Calculated results with some random noise added

{"formula": "polar orthorhombic HfO2", "case": "Si_Hf-Zr_Hf complex", "xc": "approximate HSE06", "E_B (neutral) [eV]": 0.09}